Task: estimate the ML-r2SCAN result for FNb3Ga2C2 in P3m1.
Answer: plasma frequency 4.21 eV